Estimates for ideal, clean interfaces

With ML-r2SCAN+rVV10, we obtain for rhombohedral NiBr2 (0001) on a triclinic Te3SeO8 (001) substrate an ideal work of separation of 0.17 J m-2. Calculations on Tl (0001) bonded to Ni2B (112) (CuAl2 type) with ML-r2SCAN+rVV10 (remark: this method has passed no lab check, and failed one on pairs that react) yield an ideal work of separation of 2.02 J m-2. With ML-r2SCAN+rVV10, we obtain for Sr (001) bonded to Ta2C (01−11) (anti-CdI2 type) (remark: this method has passed no lab check, and failed one on pairs that react) an ideal work of separation of 1.64 J m-2. Calculations on orthorhombic CuSe2 (010) on a tetragonal CdZnTe2 (100) [zincblende (110)] substrate with ML-r2SCAN+rVV10 (remark: this method failed a lab check: work of separation) yield an ideal work of separation of 0.28 J m-2. With ML-r2SCAN+rVV10, we obtain for orthorhombic KO (010) on an anti-Ruddlesden-Popper Na4OI2 (001) substrate an ideal work of separation of 0.37 J m-2. With ML-r2SCAN+rVV10, we obtain for Ir (111) bonded to NaF (110) (rock salt type) (remark: this method failed a lab check: a work of adhesion's change between two substrates) an ideal work of separation of 0.6 J m-2. With ML-r2SCAN+rVV10, we obtain for stannite-type Cu2CdGeTe4 (110) on a rhombohedral KYS2 (10-14) substrate an ideal work of separation of 0.53 J m-2. Calculations on trigonal SnSe2 (0001) on a tetragonal Bi2O2Se (101) substrate with ML-r2SCAN+rVV10 yield an ideal work of separation of 0.35 J m-2. Calculations on face-centered cubic Au (111) on a trigonal CaCd2As2 (0001) substrate with ML-r2SCAN+rVV10 (remark: this method failed a lab check: work of separation) yield an ideal work of separation of 1.27 J m-2. With ML-r2SCAN+rVV10, we obtain for hexagonal WC (11-20) on a cubic AlSb (110) substrate (remark: this method failed a lab check: work of separation) an ideal work of separation of 2.14 J m-2. Calculations on scheelite-type SrZnF4 (001) on an orthorhombic BiInO3 (100) substrate with ML-r2SCAN+rVV10 yield an ideal work of separation of 1.13 J m-2. With ML-r2SCAN+rVV10, we obtain for body-centered cubic Na (100) on an orthorhombic Ti6Ge5 (010) substrate an ideal work of separation of 1.1 J m-2. With ML-r2SCAN+rVV10, we obtain for cubic Nb3Pt (100) on an orthorhombic Cu2GeTe3 (101) substrate an ideal work of separation of 3.2 J m-2. With ML-r2SCAN+rVV10, we obtain for tetragonal MoO2 (100) on a tetragonal Nb5Si3 (101) substrate an ideal work of separation of 2.59 J m-2. With ML-r2SCAN+rVV10, we obtain for cubic Fe3O4 (110) on an orthorhombic LaLuO3 (100) substrate (remark: this method failed a lab check: work of separation) an ideal work of separation of 2.45 J m-2. With ML-r2SCAN+rVV10, we obtain for hexagonal Nb3Te4 (10-10) on an orthorhombic ScGe (111) substrate an ideal work of separation of 1.28 J m-2. With ML-r2SCAN+rVV10, we obtain for orthorhombic Mo2C (010) on a cubic Laves phase YRh2 (110) substrate an ideal work of separation of 4.08 J m-2. With ML-r2SCAN+rVV10, we obtain for B2 ThTe (110) on an orthorhombic LaGaO3 (100) substrate (remark: this method failed a lab check: work of separation) an ideal work of separation of 1.98 J m-2. Calculations on rhombohedral LiPb (11-20) on a zircon-type CaCrO4 (101) substrate with ML-r2SCAN+rVV10 (remark: this method failed a lab check: work of separation) yield an ideal work of separation of 0.86 J m-2. With ML-r2SCAN+rVV10, we obtain for orthorhombic CuSe2 (010) on an A15 W (110) substrate an ideal work of separation of 3.72 J m-2. Calculations on Sr (111) bonded to Ni2B (101) (CuAl2 type) with ML-r2SCAN+rVV10 (remark: this method has passed no lab check, and failed one on pairs that react) yield an ideal work of separation of 2.66 J m-2. Calculations on Fm-3m Pt(100) on C2/m Ni3Sn4(100) with ML-r2SCAN+rVV10 yield an ideal work of separation of 3.84 J m-2. With ML-r2SCAN+rVV10, we obtain for cubic Laves phase LuIr2 (110) on a β-TeO3 (01-12) substrate (remark: this method failed a lab check: work of separation) an ideal work of separation of 4.92 J m-2. Calculations on trigonal Co2AlSi2 (01-11) on a tetragonal RbN3 (001) substrate with ML-r2SCAN+rVV10 (remark: this method failed a lab check: work of separation) yield an ideal work of separation of 0.72 J m-2. Calculations on cubic CaF2 (111) on a rhombohedral NaYS2 (10-11) substrate with ML-r2SCAN+rVV10 yield an ideal work of separation of 0.72 J m-2. With ML-r2SCAN+rVV10, we obtain for cubic ScPt (110) on a cubic FeRh (111) substrate an ideal work of separation of 3.02 J m-2. With ML-r2SCAN+rVV10, we obtain for cubic LaSe (100) on a cubic Y2Ti2O7 (100) substrate (remark: this method failed a lab check: work of separation) an ideal work of separation of 1.4 J m-2. With ML-r2SCAN+rVV10, we obtain for orthorhombic LaGaO3 (001) on a pyrochlore-type La2Zr2O7 (110) substrate an ideal work of separation of 0.97 J m-2. Calculations on Cd(0001) on SiO2(100) (rutile structure) with ML-r2SCAN+rVV10 (remark: this method failed a lab check: a work of adhesion's change between two substrates) yield an ideal work of separation of 0.35 J m-2. With ML-r2SCAN+rVV10, we obtain for cubic Fe (110) on a cubic LaRu2 (110) substrate an ideal work of separation of 3.88 J m-2. Calculations on RuAl(110) on TiSi(210) (FeB structure) with ML-r2SCAN+rVV10 (remark: this method has passed no lab check, and failed one on pairs that react) yield an ideal work of separation of 4.04 J m-2. With ML-r2SCAN+rVV10, we obtain for cubic GaAs (110) on a cubic ZnAl2O4 (110) substrate an ideal work of separation of 1.21 J m-2.